Machine-learning estimates, not calculations

surrogate r2SCAN+rVV10 gives a Li(100)/LuPd(110) stack a work of separation of 1.41 J/m².
surrogate r2SCAN+rVV10 predicts that a TaSi2(0001)/BaAgSb(11-20) stack (remark: this method failed a lab check: work of separation) has a work of separation of 1.59 J/m².
surrogate r2SCAN+rVV10 predicts that a Ti3InN(111)/Na(100) stack has a work of separation of 1.14 J/m².
surrogate r2SCAN+rVV10 predicts that a LiF(100)/PbBrF(001) stack has a work of separation of 0.21 J/m².